- Cs2NaC6N9 (P6_3/m): ML-r2SCAN shifted to the HSE06 gap RI at 589 nm (polarization ⊥ c) 1.7
- Y2LuInC (P4/mmm): ML-DFT (r2SCAN) lowest plasmon energy ħω_pl 13 eV
- Pd4Te5Sb (Cmmm): ML-DFT (r2SCAN) tensile modulus 59 GPa
- NaTlIn4GeSe9 (Cmmm): ML-r2SCAN+rVV10 ΔHf (incl. SOC) -0.6 eV atom⁻¹
- Sn5GeBi (P4/mmm): ML-DFT (r2SCAN) product of resistivity and electron mean free path along the least favourable axis 13 ×10⁻¹⁶ Ω m²
- FrLi3Al3Si3O12F (P-43n): ML-DFT (r2SCAN) maximum longitudinal piezoelectric stress coefficient 0.2 C/m²
- TaNbVGe (F-43m): ML-DFT (r2SCAN) speed of sound (transverse waves) 2.4 km s⁻¹
- ZnBe2O3 (Cmc2_1): ML-r2SCAN and r2SCAN+rVV10 electronic polarizability volume 5.0 Å³ per formula unit
- ScRhAgIn (F-43m): ML-DFT (r2SCAN) ε1 at 633 nm 1
- amorphous bismuth barium scandium oxide (Bi0.38Ba0.32Sc0.3O1.34): ML-r2SCAN+rVV10 (remark: a learned potential made the glass) average distance between bonded atoms 2.39 angstrom
- MnC12N4H8Se2Cl2 (P-1): ML-r2SCAN+rVV10 and HSE06 wavenumber of the most intense infrared band 1117 cm^-1
- Ba2CuZn3Si4 (P-4m2): ML-DFT (r2SCAN) ħω_p,min 2.5 eV
- Y3Ag2Au (P-3m1): ML-DFT (r2SCAN) density of states at the Fermi level 0.57 per eV per atom
- Mg2Ru2P (P4/mbm): ML-DFT (r2SCAN) speed of sound (transverse waves) 3.2 km s⁻¹
- Hf2ZrMn6 (P6/mmm), V(Mn)[0], in the manganese-rich limit: ML-DFT (r2SCAN) net moment change 2.6 μ_B
- Ca8BaCu7F32 (Cmmm): ML-DFT-PBEsol crystallographic density Dx 3.9 g/cm3
- Ba3RhO5 (Immm): ML-DFT (r2SCAN) crystallographic density Dx 6.5 g/cm3
- In6C2O3Br (C2/m): ML-DFT (r2SCAN) 66 component of the elastic stiffness tensor in Voigt notation 30 GPa
- Ba4HfP4 (P4_2/nmc): ML-r2SCAN+rVV10 shifted to the HSE06 gap direct absorption onset at α = 10 μm⁻¹ 2.1 eV
- ScRu5C4 (C2/m): ML-DFT (r2SCAN) ħω_p,min 2.2 eV
- Pd5Ag2Zn4 (C2/m): ML-DFT (r2SCAN) imaginary dielectric function ε2 (interband only) at 1 eV 22
- Sc2PtZn (Fm-3m): ML-DFT (r2SCAN) imaginary dielectric function ε2 (interband only) at 3 eV 7.5
- Mg5ZnSnMo6Pd9 (P4mm): ML-DFT (r2SCAN) atomic volume 15 Å³ per atom
- FeIrSi (Pnma), V(Fe)[0], in the iron-rich limit: ML-DFT (r2SCAN) ΔEf without atomic relaxation 1.1 eV